# Machine-learning estimates for real and hypothetical materials

Crystal, Symmetry, Case, Theory, Remark, Result
(010)-oriented LaSe2 surface, Pnma, from the bulk band edges, ML-DFT-HSE06, -, ionization potential (IP) 5.37 eV
half-Heusler NdPdBi(110)/monoclinic HfSe3(001) interface, -, -, ML-r2SCAN+rVV10, this method failed a lab check, ideal work of separation (W_sep) 1.05 J/m²
TcSi3O8, P3_221, -, ML-DFT-r2SCAN, -, optical permittivity ε_opt 3.05
single-layer BiOBr contacted by Pd(110), -, -, ML-r2SCAN+rVV10 with HSE06 band edges, this method failed a lab check, n-type Schottky barrier -0.22 eV
Ag2NiAl, P4/mmm, (221) surface, ML-DFT-r2SCAN, -, vacuum work function 4.45 eV
(211)-oriented NdBiO3 surface, Pm-3m, -, an ML model of the study of adsorption in HSE06 (starting from r2SCAN's structures), -, adsorption energy E_ads of OH calculated with the HSE06 hybrid functional 1.02 eV
amorphous Al70Ta16La11Ni3 oxide, -, -, ML-r2SCAN with HSE06's shift, a learned potential made the glass; this method failed a lab check, predicted Eg (Tauc) 5.21 eV
(100)-oriented Ba2CaAs2 surface, Cmc2_1, from the bulk band edges, ML-DFT-HSE06, -, ionization potential (IP) 3.75 eV
(010)-oriented RaSbAtF4 surface, Cm, from the bulk band edges, ML-DFT-r2SCAN, -, ionization potential (IP) 5.55 eV
Gd3As2S, P-3m1, -, ML-DFT-r2SCAN, -, enthalpy of formation -1.98 eV per atom
Cu(111) on BaO(110) (rock salt structure), -, -, ML-r2SCAN+rVV10 with HSE06 band edges, -, n-type Schottky barrier 0.96 eV
AgYGeSe4, I-4, -, ML-DFT-HSE06, -, optical permittivity ε_opt 6.98